Estimates, from a fitted model

ML-estimated bulk modulus [GPa]:
Ga0.95Al0.05C0.98, 130
HSb, 14
Zn0.81Fe0.19Se, 59
Cr0.98Fe0.02O2, 230
Ir0.67Ru0.33, 340
Ca2FeH6, 62
FeGe4Rb2S12Y, 30
CrIO, 30
Ba2Pt, 17
NZn, 130
Fm-3m LiDyS2, 52
Pnma PYO3, 100
Ag5BiTe4, 43
Ba2Cr2O5, 110
Fd-3m V2Co0.95Ni0.05O4, 180
Nb0.48Ta0.52Se2, 49
TaAg, 160
GdO24Sm15, 140
Rh2Mo3C, 310
Zn1.92Ti0.936Zr0.104O4, 160
P-6 Cl2H12Sr7, 39
GeSmSn, 67
Ba3Bi2S6, 42
F3Hg6O2, 45